Machine-learning estimates, not calculations

| Compound | Symmetry | Case | Method | Result |
|---|---|---|---|---|
| monoclinic ZrO2 | P21/c | chlorine interstitial defect paired with a nitrogen interstitial defect (Cl_i–N_i) | surrogate HSE06 | binding energy (positive if they attract) (Cl_i(0) + N_i(+1) → Cl_i–N_i(+1)) 0.94 eV |
| zinc blende GaP | - | barium atom occupying a gallium lattice site paired with a carbon interstitial defect (Ba_Ga–C_i) | surrogate HSE06 | binding energy (positive if they attract) (Ba_Ga(-1) + C_i(-1) → Ba_Ga–C_i(-2)) 0.11 eV |
| α-quartz SiO2 | P3221 | strontium atom occupying a silicon lattice site paired with a chromium interstitial defect (Sr_Si–Cr_i) | estimated HSE06 | binding energy (positive if they attract) (between neutral defects) 6.01 eV |
| cubic Y2O3 | Ia-3 | beryllium atom occupying an yttrium lattice site paired with a germanium atom occupying an yttrium lattice site (Be_Y–Ge_Y) | surrogate HSE06 | binding energy (positive if they attract) (Be_Y(-1) + Ge_Y(-1) → Be_Y–Ge_Y(-2)) 0.33 eV |
| beta-Ga2O3 | - | fluorine atom occupying an oxygen lattice site paired with a tantalum atom occupying a gallium lattice site (F_O–Ta_Ga) | ML-predicted HSE06 | binding energy (positive if they attract) (between neutral defects) 0.01 eV |
| wurtzite AlN | P63mc | Ca on Al's site next to Sc on Al's site | estimated HSE06 | binding energy (positive if they attract) (between neutral defects) 0.01 eV |
| 4H-SiC | P63mc | chlorine atom occupying a carbon lattice site paired with a tin atom occupying a silicon lattice site (Cl_C–Sn_Si) | ML-estimated HSE06 | binding energy (positive if they attract) (Fermi level at mid-gap) 0.02 eV |
| zinc blende ZnS | - | vanadium interstitial defect paired with a vanadium interstitial defect | ML-HSE06 | binding energy (positive if they attract) (vanadium_i(0) + vanadium_i(0) → vanadium_i–vanadium_i(0)) 1.49 eV |
| zinc-blende ZnTe | - | complex formed by a B-for-Zn substitution and Mn in an interstitial position | ML-predicted HSE06 | binding energy (positive if they attract) (Fermi level at mid-gap) 0.05 eV |
| diamond-cubic Ge | Fd-3m | substitutional nitrogen impurity paired with a nitrogen interstitial defect (N_Ge–N_i) | ML-predicted HSE06 | binding energy (positive if they attract) (Fermi level at the valence band's top) 1.51 eV |
| HfZrO4 | Pc | Si on Hf's site next to interstitial C, an ordered alloy | surrogate HSE06 | binding energy (positive if they attract) (between neutral defects) 1.88 eV |
| diamond cubic Si | - | substitutional carbon impurity paired with a native silicon interstitial (C_Si–Si_i) | ML-estimated HSE06 | binding energy (positive if they attract) (between neutral defects) 1.39 eV |
| CuAu-I ordered In0.5Ga0.5As | P-4m2 | niobium atom occupying an indium lattice site paired with the gallium vacancy (Nb_In–V_Ga), compositionally ordered alloy | estimated HSE06 | binding energy (positive if they attract) (Nb_In(0) + v_Ga(-1) → Nb_In–v_Ga(-1)) 1.17 eV |
| HfO2 | Pca21 | sulfur atom occupying an oxygen lattice site paired with a zirconium atom occupying a hafnium lattice site (S_O–Zr_Hf) | estimated HSE06 | binding energy (positive if they attract) (S_O(+2) + Zr_Hf(0) → S_O–Zr_Hf(+2)) 0.01 eV |
| zinc-blende GaAs | F-43m | Be on Ga's site next to La on Ga's site | ML-predicted HSE06 | binding energy (positive if they attract) (Be_Ga(-1) + La_Ga(0) → Be_Ga–La_Ga(-1)) 0.21 eV |
| cubic CdTe | - | arsenic atom occupying a tellurium lattice site paired with a phosphorus atom occupying a tellurium lattice site (As_Te–P_Te) | ML-predicted HSE06 | binding energy (positive if they attract) (between neutral defects) 0.82 eV |
| α-Al2O3 | R-3c | iron atom occupying an aluminum lattice site paired with a selenium atom occupying an oxygen lattice site (Fe_Al–Se_O) | ML-HSE06 | binding energy (positive if they attract) (between neutral defects) 0.62 eV |
| cubic Sc2O3 | Ia-3 | tantalum atom occupying a scandium lattice site paired with the oxygen vacancy (Ta_Sc–V_O) | estimated HSE06 | binding energy (positive if they attract) (Ta_Sc(+2) + v_O(+2) → Ta_Sc–v_O(+4)) -1.1 eV |
| zinc blende InP | - | gallium atom occupying a phosphorus lattice site paired with a germanium atom occupying an indium lattice site (Ga_P–Ge_In) | ML-HSE06 | binding energy (positive if they attract) (Ga_P(-2) + Ge_In(+1) → Ga_P–Ge_In(-1)) 1.08 eV |
| wurtzite GaN | - | molybdenum atom occupying a gallium lattice site paired with an yttrium atom occupying a gallium lattice site (Mo_Ga–Y_Ga) | ML-HSE06 | binding energy (positive if they attract) (Mo_Ga(0) + Y_Ga(0) → Mo_Ga–Y_Ga(0)) 0.17 eV |
| β-Si3N4 | - | aluminum atom occupying a silicon lattice site paired with a cadmium atom occupying a silicon lattice site (Al_Si–Cd_Si) | ML-predicted HSE06 | binding energy (positive if they attract) (Al_Si(-1) + Cd_Si(-2) → Al_Si–Cd_Si(-3)) -1.27 eV |
| α-BeO | - | fluorine atom occupying an oxygen lattice site paired with a niobium atom occupying a beryllium lattice site (F_O–Nb_Be) | ML-predicted HSE06 | binding energy (positive if they attract) (between neutral defects) 2.89 eV |
| InGaZnO4 | P2/m | Ge on Zn's site next to Sc on Ga's site, an ordered alloy | surrogate HSE06 | binding energy (positive if they attract) (Ge_Zn(+2) + Sc_Ga(0) → Ge_Zn–Sc_Ga(+2)) 0.05 eV |
| cubic In2O3 | - | calcium atom occupying an indium lattice site paired with a nitrogen interstitial defect (Ca_In–N_i) | estimated HSE06 | binding energy (positive if they attract) (Ca_In(-1) + N_i(+2) → Ca_In–N_i(+1)) 1.41 eV |